ML-r²SCAN predicts that a neutral O vacancy in Ni2ZnO3 [P-3m1] (O-rich) has a formation energy E$_f$ of 4.25 eV.

ML-r²SCAN+rVV10 predicts that the cesium rubidium sodium antimonide Cs4RbNaSb2 [P-6m2, hexagonal] has an effective mass of holes of 2.59 m0.

ML-r²SCAN gives a-Si$_{27.5}$Mg$_{12.9}$O$_{42.9}$N$_{16.7}$ (remark: a learned potential made the glass) a form. energy of -2.34 eV per atom.

ML-r²SCAN with HSE06 band edges predicts that Mn on Zr's site in Pb4Zr3MnO12 [P1] (in the growth that favours it most) (remark: further charges may be stable) has a formation energy with the Fermi level at midgap of -0.06 eV.

ML-r²SCAN gives a (21$\bar{3}$4) slab of Co$_2$IrPt$_2$ [R$\bar{3}$m, No. 166] a surface energy γ of 2.03 J/m2.

ML-r²SCAN predicts that a solid solution of platinum in aluminum at a temperature of 850 K has a GB segregation free energy of -0.55 eV.

ML-r²SCAN+rVV10 with HSE06 band edges gives the V$_{Cd}$ defect in ZnCdTe$_2$ [R3m, No. 160] (defect formation energy minimized over growth conditions) (remark: further charges may be stable) a formation energy with the Fermi level at midgap of 0.72 eV.

ML-r²SCAN+rVV10 with HSE06 band edges predicts that the orthorhombic Cu$_3$Sn(001)/orthorhombic FeSi$_2$(110) interface (remark: this method failed a lab check) has a φ$_{Bn}$ of 1.13 eV.

ML-r²SCAN with HSE06's shift gives a-Ti$_{27.1}$Si$_{4.4}$La$_1$Ge$_1$O$_{66.5}$ (remark: a learned potential made the glass; this method failed a lab check) an estimated Tauc gap of 4.12 eV.

ML-r²SCAN+rVV10 gives Ir$_2$WO$_7$ [Pc, No. 7] a bulk modulus B of 196 GPa.

ML-r²SCAN+rVV10 predicts that amorphous Zr87Si13 oxynitride with 50% N (remark: a learned potential made the glass) has a modulus of elasticity in tension of 150 GPa.

ML-r²SCAN gives Ca2AlTaO6 [R-3m] (at 300 K) a lattice thermal conductivity without isotope scattering of 3.17 W/m-K.